Learned estimates of DFT results for real and hypothetical materials (not first-principles results):

Calculations on P-3m1 TiTe2(0001) on Fm-3m ZrO2(111) with ML-r2SCAN+rVV10 with HSE06 band edges (remark: this method failed a lab check) yield an n-SBH of 2.33 eV.

With ML-r2SCAN+rVV10 with HSE06 band edges, we obtain for a LaCd(110) [Pm-3m] contact to LaPTe(001) [Pnma] (remark: this method failed a lab check) an n-SBH of -0.16 eV.